Machine-learning estimates, not calculations

## Sn(100) deposited on CaMoO₄(112)
ML-estimated r2SCAN+rVV10 results
remark: this method failed a lab check: a work of adhesion's change between two substrates
ideal work of separation: 0.4 J/m2

## NbGa₃(001) on a RbLaO₂(101̄4) substrate
ML-estimated r2SCAN+rVV10 results
remark: this method failed a lab check: work of separation
ideal work of separation: 0.92 J/m2